Machine-learning estimates, not calculations

{"compound": "Pn-3m Ag2O (110)/P4_2/mnm SnO2 (100) stack", "method": "ML-predicted r2SCAN+rVV10", "work of separation [J m⁻²]": 1}
{"compound": "Fm-3m Pb (100)/P-6m2 WC (10-10) stack", "method": "ML-predicted r2SCAN+rVV10", "work of separation [J m⁻²]": 1.6}
{"compound": "Fm-3m TbAs (100)/I4/m Nb4N5 (100) stack", "method": "ML-predicted r2SCAN+rVV10", "work of separation [J m⁻²]": 1.6}
{"compound": "Fm-3m Mg2Si(110) on I-42d AgGaTe2(110)", "method": "ML-predicted r2SCAN+rVV10", "work of separation [J m⁻²]": 1.41}
{"compound": "Pb(111) on Co-ended CoSi(111) (FeSi structure)", "method": "ML-predicted r2SCAN+rVV10", "remark": "this method has passed no lab check, and failed one on pairs that react", "work of separation [J m⁻²]": 1.6}
{"compound": "P6_3mc CdSe (10-10)/I4/mmm RbAgO (110) stack", "method": "ML-predicted r2SCAN+rVV10", "work of separation [J m⁻²]": 0.41}
{"compound": "I4/mcm CuAl2 (110)/P-6m2 MoC (11-20) stack", "method": "ML-predicted r2SCAN+rVV10", "work of separation [J m⁻²]": 3.42}
{"compound": "R-3 Mo3Te4 (01-12)/P6_3/mcm Nb5N6 (10-12) stack", "method": "ML-predicted r2SCAN+rVV10", "work of separation [J m⁻²]": 1.08}
{"compound": "Pmn2_1 Cu2HgSiS4 (110)/I4_1/amd LuVO4 (110) stack", "method": "ML-predicted r2SCAN+rVV10", "work of separation [J m⁻²]": 0.47}
{"compound": "Pa-3 CuS2 (110)/F-43m NiMnSb (110) stack", "method": "ML-predicted r2SCAN+rVV10", "work of separation [J m⁻²]": 2.13}
{"compound": "Pnma GeSe (100)/Cmc2_1 Mg2PN3 (100) stack", "method": "ML-predicted r2SCAN+rVV10", "work of separation [J m⁻²]": 0.57}
{"compound": "Fm-3m LaTe (100)/Pa-3 ZnSe2 (100) stack", "method": "ML-predicted r2SCAN+rVV10", "remark": "this method failed a lab check: work of separation", "work of separation [J m⁻²]": 2.09}